compound	symmetry	method	remark	result
SrLa5AsCl8O3	P-1	ML-r2SCAN	-	incompressibility 47.9 GPa
HgAu2PuS4	C2/c, monoclinic	ML-HSEsol	without LO-TO splitting	highest optical phonon frequency at Γ 378 cm^-1